Estimates, from a fitted model

Table. ML-estimated high-frequency permittivity.
Al2Cd3CeP5 = 10.4
F9LuRh2 = 2.77
Ge2SSb2Te4 = 32.2
SrTiBiO5 = 5.1
Ia-3 Na3AlN2 = 3.71
Cd3Fe2Ge3O12 = 4.10
R-3m Sr2Mg2Fe12O22 = 4.94
HgTe3Zn2 = 8.7
Sr0.74La0.26FeO2.9 = 6.9
AsNdSeZn = 10.2
Sr3Al2O5.94Sb0.06 = 3.27
CdMgSe2 = 4.99
Na3InI6 = 3.60
As2S6Sn = 7.0
BrLiO3 = 3.01
InSe6Tl3Yb2 = 8.5
H3Yb = 7.3
HGa(MoO4)2 = 3.57
GeS6Ta2 = 13.1
Ba8In3Tl3S6Se8 = 6.0
Ga12Mg2O22Sr2 (#166) = 3.08
NaP0.98V0.02W2O8 = 3.73
Cs0.3Rb0.7O1.87 = 2.54
Rb0.8Li0.2F = 1.97
BaGeSe3 = 5.9
Ag0.11Te0.89 = 24.6
Al0.64In0.13Ga0.23As0.03N0.97 = 4.69
Ga3S10Tl3 = 5.9
Bi2La2S3Se3 = 13.6
CeCo4P12 = 21.5
Fe4HLu3O11 = 4.83
BaIn2N2O7 = 3.35